Rough figures, taken from calculations and perturbed at random

monoclinic HfO2 [P21/c], Sr on Hf's site next to interstitial F by approximate HSE06 hybrid DFT (remark: Sr_Hf–F_i can rearrange into a lower defect; F_i can rearrange into a lower defect) => E_bind (Sr_Hf′′ + F_i′ → (Sr_Hf–F_i)′′′, positive means attraction) 0.5 eV
HfZrO4 (HZO) [Pc, no. 7], F-Ti pair (FO–TiHf), an ordered alloy by approximate HSE06 hybrid DFT => (+1/+2) charge transition level below the CBM 5.12 eV
diamond (carbon), O-Sn pair (OC–SnC) by approximate HSE06 hybrid DFT => E_bind (O_C′′ + Sn_C× → (O_C–Sn_C)′′, positive means attraction) 4.95 eV
wurtzite gallium nitride, Be-vacancy pair (BeGa–VGa) by approximate HSE06 hybrid DFT (remark: Be_Ga–v_Ga(+2) can rearrange into a lower defect; the host may rearrange around Be_Ga–v_Ga(+2); Be_Ga–v_Ga can rearrange into a lower defect) => E_bind (Be_Ga× + V_Ga• + h⁺ → (Be_Ga–V_Ga)••, positive means attraction) 1.4 eV